Neural-network predictions for known or invented materials:

NaInCr4S8 (sodium indium chromium sulfide) in F-43m, temp. 300 K
functional: ML-r²SCAN
κL (isotopically pure): 9 W/(m K)

KNa3Hg2Pb2O8 in P-1
functional: ML-r²SCAN
average electron effective mass: 0.4 mₑ

zirconium lanthanum oxynitride glass (La/(Zr+La) = 0.18, N/(N+O) = 0.22)
functional: ML-r2SCAN+rVV10
remark: a learned potential made the glass
formation energy: -3.2 eV atom⁻¹

Li2TaNbO6 (lithium tantalum niobium oxide) in R3, Li_i diffusion, ion charge: 1, path: the easiest
functional: ML-r2SCAN on a learned potential's paths
migration energy barrier: 0.8 eV

RbLiH2Cl4 in P21/c
functional: ML-r2SCAN+rVV10
average electron effective mass: 0.5 mₑ

TiS on a SiGe(110) substrate
functional: ML-r2SCAN with HSE06 band edges
remark: this method failed a lab check
electron Schottky barrier: 0.7 eV

Hf0.67Si0.23Ti0.1O2 glass
functional: ML-r²SCAN
remark: a learned potential made the glass
static relative permittivity εr: 15

CaMgB4 (calcium magnesium boride) in P6/mmm, (10-11) facet
functional: an ML model of the study of adsorption in HSE06+D4 (starting from r2SCAN's structures)
E_ads(H) from HSE06+D4: -1.2 eV

K4Nb2S11 (potassium niobium sulfide) in Pca21
functional: ML-r²SCAN
modulus of elasticity in shear: 8 GPa

Nd2CdTe4 (neodymium cadmium telluride) in Fd-3m
functional: ML-r2SCAN+rVV10
isotopically pure average lattice thermal conductivity at 300 K (r2SCAN, BTE): 1.8 W/(m K)

Y in Ta at 650 K
functional: ML-r²SCAN
segregation free energy at grain boundaries (ΔF_seg): -1.0 eV

Fm-3m RbBr(100) on Ia-3 In2O3(100)
functional: ML-r2SCAN+rVV10
remark: this method failed a lab check
W_sep: 0.8 J/m2